Neural-network predictions for known or invented materials

[ML-r²SCAN] Cs2Rb2GdB2F13 (space group C2/m, #12): energy gain of the FM state over the most stable alternative spin configuration = 0 meV per magnetic atom